Estimates, from a fitted model

For each compound: ML-estimated band-gap energy [electron volts]; ML-estimated coefficient of linear thermal expansion [10⁻⁶/K]
monoclinic Ta$_{0.16}$Hf$_{0.5}$N$_{0.5}$O$_{1.84}$ (P2$_{1}$/c, no. 14) = 3.11 6.8
AlAs$_{0.2}$P$_{0.8}$ = 2.25 3.8
Cs$_{2}$Ca(GeO$_{3}$)$_{2}$ = 5.09 13
Cd(YTe$_{2}$)$_{2}$ = 1.19 9
Sr$_{0.8}$Zn$_{0.2}$CO$_{3}$ = 6.11 19
CsBi(WO$_{4}$)$_{2}$ = 3.28 12
MgSe0.2Te1.8O5 (Pbcn) = 3.74 14
Y$_{3}$CoAlS$_{7}$ (yttrium cobalt aluminum sulfide) = 1.58 11
Ba$_{3}$AsN = 1.06 14
LaNbO6Pd = 2.09 7.2
As$_{1.99}$Sb$_{0.01}$Se$_{3}$ = 1.88 24
Sr2GaSe4 = 2.09 15
monoclinic Rb$_{2}$P$_{3}$S$_{6}$ (P2$_{1}$/c, no. 14) = 2.85 31
rhombohedral CsYSe$_{2}$ (cesium yttrium selenide) (R-3m, no. 166) = 3.17 16
BaCe$_{2}$S$_{4}$ (barium cerium sulfide) = 2.13 13
Sr$_{0.1}$ZnBi$_{2}$B$_{1.9}$O$_{7}$ = 3.13 9
Sr0.6Ca0.4TiP2O8 (C2/m) = 3.28 7.5
K$_{2}$HfBr$_{6}$ (potassium hafnium bromide) = 3.90 34
In$_{1.75}$Ga$_{0.25}$HgSe$_{4}$ (indium gallium mercury selenide) = 1.46 9
LiTmS$_{2}$ (lithium thulium sulfide) = 3.63 17
RbTi2BiO6 = 3.26 8
hexagonal CdSe$_{0.03}$S$_{0.97}$ (P6$_{3}$mc, no. 186) = 2.39 3.6
Ba$_{1.2}$Ni$_{0.8}$PbO$_{4}$ (barium nickel lead oxide) = 1.29 12
Cd(BiTe$_{2}$)$_{2}$ = 0.30 16
Cd0.5Zn0.4S0.6Se0.5 = 2.26 6.6
Sr$_{3}$Os$_{3}$ClO$_{8}$ = 0.37 11
Li0.75BiTe2Ag0.12Cu0.08 = 0.31 21
Ti0.1Ge0.9O2 = 4.25 5.8
InTa(PbO$_{3}$)$_{2}$ = 3.00 7.2
Sr$_{0.9}$Ba$_{0.1}$AgP (strontium barium silver phosphide) = 1.15 15
BaSe1.5Te1.5 = 1.10 17
Zn$_{7}$GeIN$_{5}$ = 2.41 10